Machine-learning estimates for materials that may not exist (not simulated directly)

When SrSi3Ge3Se15 (R3) is calculated with ML-r2SCAN+rVV10, the effective mass of a hole (m*_h) is 3 m₀.
When Al4Ga2O9 (Pbcn) is calculated with ML-r2SCAN, the effective mass of a hole (m*_h) is 5 m₀.
When C17H13ClN4O (#2) is calculated with ML-r2SCAN+rVV10, the effective mass of a hole (m*_h) is 9 m₀.
When Sr7Cu8MnO16 (#119) is calculated with ML-r2SCAN, the effective mass of a hole (m*_h) is 1.2 m₀.
When C8H7NS (#4) is calculated with ML-r2SCAN+rVV10, the effective mass of a hole (m*_h) is 6 m₀.
We ran ML-r2SCAN on Ac2CrO6 (#14) and found that its effective mass of a hole (m*_h) is 5 m₀.
When Ca2BiBr (C2/c) is calculated with ML-r2SCAN, the effective mass of a hole (m*_h) is 0.7 m₀.
We ran ML-r2SCAN+rVV10 on Rb2NbOF5 (#107) and found that its effective mass of a hole (m*_h) is 12 m₀.